amorphous Hf0.44Nb0.25W0.23Zr0.08O2.355
functional: ML-r2SCAN+rVV10
remark: a learned potential made the glass
elastic modulus (E): 81 GPa

hafnium(IV) nitride(100) slab (No. 62)
functional: ML-r2SCAN+rVV10
IP: 5.72 eV

Sr4CaBeIn4N8 (C2)
functional: ML-DD-r2SCANH with spin-orbit coupling
estimated E_gap: 2.11 eV

VYB3 (vanadium yttrium boride) (No. 63), (010) slab
functional: ML-r²SCAN
E_vac − E_F: 3.15 eV

LiTi4N5 (lithium titanium nitride) (No. 87), (100) slab
functional: ML-r²SCAN
surface energy σ: 1.77 J/m2

Ca3SnSe (calcium tin selenide) (No. 221), H_i center
functional: ML-r2SCAN with HSE06 band edges
remark: further charges may be stable
transition level ε(0/+) measured from the VBM: 0.15 eV

cubic GeTe(100) on CaSb2O6(11-20)
functional: ML-r2SCAN+rVV10 with HSE06 band edges
valence-band offset (GeTe minus CaSb2O6): 4.15 eV

intermetallic ScSr2Au(041) slab (No. 63)
functional: ML-r²SCAN
surface energy σ: 0.55 J/m2